Output of a DFT surrogate for known or invented materials (not calculations)

amorphous indium-selenium-sulfur (7 at.% In, 67 at.% Se and 26 at.% S) by ML-r2SCAN with HSE06's shift (remark: a learned potential made the glass; this method failed a lab check) -> predicted optical band gap Eg from the Tauc plot 1.5 eV
Re in the Al matrix (T = 400 K) by ML-r²SCAN -> grain-boundary segregation free energy ΔG_seg -0.3 eV
zinc telluride/Cd₀.₈₇₅Mg₀.₁₂₅Te, strained to CdTe (001) by ML-HSE06 with spin–orbit coupling (remark: this method failed a lab check) -> conduction band offset Ec(Cd₀.₈₇₅Mg₀.₁₂₅Te) − Ec(ZnTe) -0.3 eV
ZnSiN2 in Pna21, Zn and Si on each other's sites, charge: 0 by ML-r²SCAN -> energy required to interchange two atoms on nearby lattice sites 3.4 eV
Ba₃NRuSbO₉ in P3̄m1 by ML-r2SCAN+U -> effective mass of electrons 8 m0
amorphous Sc₂₂.₁Si₁₆O₅₅.₈N₆.₂ by ML-r²SCAN (remark: a learned potential made the glass) -> predicted bandgap energy with band tails included 3.6 eV
Ac₃Ga₆SiAsRh in P3m1 by ML-HSE -> predicted band gap 0.0 eV
Cs₂SnGeBr₆ in P1̄ by ML-r2SCAN+rVV10 -> effective hole mass 0.16 m0